Throughout this document, values are a machine-learned model's estimates of what the named functional would produce, not calculations or measurements. Some random noise has been added.

For La(111) on rock salt-type TaC(110) with 10.7 atoms of H per square nanometre between them (remark: not checked against measurements), the relaxed work of separation (impurity left on the energetically preferred surface) expected from ML-estimated r2SCAN is about 3.54 J/m².
This section concerns a substitutional Sb atom at the Si(001) face beneath a layer of NbNi3 (relaxed from COD 1522733) (remark: an idealized interface), whose segregation energy (minimum dopant energy over interface sites minus its energy within the semiconductor) in ML-estimated r2SCAN is -0.44 eV.
For a system consisting of the Y/SiGe(001) interface with O at an interstitial site (remark: an idealized interface), the ML-estimated r2SCAN dopant segregation energy (positive if the dopant prefers the semiconductor interior to every interface site) is -4.0 eV.
With ML-estimated HSE06, the binding energy (energy released when two neutral defects form a neutral pair) for the 1NN complex of Ti at a site normally held by Ga with Ag at an interstitial site in zinc-blende GaAs is 0.9 eV.
For Os(0001) on B-ended ScB2(0001) (aluminium diboride structure) with an amount of Cl equivalent to 0.67 ML between them (remark: this method has passed no lab check, and failed one on pairs that react), we find the ML-estimated r2SCAN+rVV10 work of separation to be about 1.1 J/m².
The ML-estimated HSE06 pair binding energy for the 1NN complex of substitutional Be on the Ga site with the N_O substitutional defect in crystalline InGaZnO4, with Ga and Zn ordered in rows (remark: all defects neutral) is 0.1 eV.
Within the ML-estimated r2SCAN approximation, the segregation energy per atom (most stable interface position minus a position inside the semiconductor) for S on the Si sublattice in the interfacial region of amorphous La0.9Ga0.1O1.5/SiGe(001) (remark: an idealized interface; a learned potential made the glass) takes the value about -1.5 eV.
Note that the ML-estimated HSE06 association energy (energy released on pairing, with all species neutral) for the 1NN complex of Se at a site normally held by O with one N atom in an interstitial position in rutile GeO2 is 1.5 eV.
For the Mo interstitial at the interface that Si(111) forms with Hf5Si3 (remark: an idealized interface), ML-estimated r2SCAN gives the interfacial segregation energy (energy at the preferred interface site, taking the semiconductor interior as zero) as -2.89 eV.
With ML-estimated HSE06, the defect-pair binding energy (all species neutral, positive for attraction) for a substitutional Cd atom adjacent to the Ni interstitial in germanium is 1.64 eV.
The complex binding energy (sum of the two neutral formation energies minus that of the neutral pair) for an extra Ni atom between lattice sites paired with one Zr atom in an interstitial position at nearest-neighbour distance in rock-salt MgO, according to ML-estimated HSE06, is 2.22 eV.
ML-estimated HSE06 puts the pairwise binding energy for a defect pair in 4H-SiC with the V_C defect next to a single Cr interstitial (remark: all defects neutral) at 4.3 eV.
The ML-estimated HSE06 data give the neutral complex binding energy for substitutional Y directly beside Na on a host lattice site in germanium as 3.3 eV.
If you need the pair stabilization energy (energy saved by combining two neutral defects into a neutral complex) for a single Y atom replacing Ge in the first coordination shell of B substituting for Ge in SiGe, ML-estimated HSE06 gives 0.6 eV.
In the ML-estimated r2SCAN description of the Sn(100)/Ni2B(101) (CuAl2 structure) boundary decorated with 7.5e14 B atoms per square centimetre (remark: not checked against measurements), the relaxed separation work (lower of the values for leaving the impurity on the film or on the substrate) is 1.2 J/m2.
The ML-estimated HSE06 functional places the total binding energy (fully separated minus clustered, neutral charge states throughout) for a complex of one vacancy and one Sn and one C on adjoining lattice sites in germanium at 0.8 eV.
Going by ML-estimated HSE06, the neutral-state binding energy for Bi occupying one O site in the first coordination shell of Hf at an interstitial site in SnO should be about 0.3 eV.
At the ML-estimated HSE06 level, the association energy (energy released on pairing, with all species neutral) for the nearest-neighbour pair of one Zr atom in an interstitial position and one As atom in place of a host Si atom in Si is about 0.3 eV.
